Neural-network predictions for materials that may not exist

[ML-r2SCAN meta-GGA] non-crystalline 41.1Al₂O₃–24.3La₂O₃–21.5Ta₂O₅–13.1SiO₂ (mol%) (remark: a learned potential made the glass): predicted band gap including tail states = 4.14 eV
[ML-GW (G0W0 from r²SCAN)] Rb6As2TeSe3S4 (Cm): predicted bandgap = 3.36 eV
[ML-r2SCAN meta-GGA] orthorhombic Sn₃CuB₂ (Fmm2): predicted bandgap = 0.00 eV
[ML-r²SCAN+rVV10 with HSE06 band edges] R-3m Sb2Te2Se(0001) on I41/a SrAu2O4(110): valence band offset E_v(Sb₂Te₂Se) − E_v(SrAu₂O₄) = 1.58 eV
[ML-HSE06 with spin–orbit coupling] In₀.₀₆₂₅Ga₀.₉₃₇₅N/Al₀.₈₇₅Ga₀.₁₂₅N, strained to GaN (0001) (remark: this method failed a lab check): conduction band offset E_c(Al₀.₈₇₅Ga₀.₁₂₅N) − E_c(In₀.₀₆₂₅Ga₀.₉₃₇₅N) = 1.30 eV
[ML-r2SCAN meta-GGA] tetragonal La₂EuSe₄ (I4̄2d) (remark: without LO-TO splitting): highest phonon wavenumber at q = 0 (without LO–TO splitting) = 172 1/cm
[ML-r²SCAN+rVV10] non-crystalline Al₀.₄₄Zr₀.₃₄Hf₀.₁₈Y₀.₀₄O₀.₇₇₃N₀.₆₅₈ (remark: a learned potential made the glass): Young's modulus E = 157 GPa
[ML-r²SCAN+U] cubic Mn₃Sc₂Si₃O₁₂ (Ia3̄d), (110) facet: valence band maximum below the vacuum level = 5.10 eV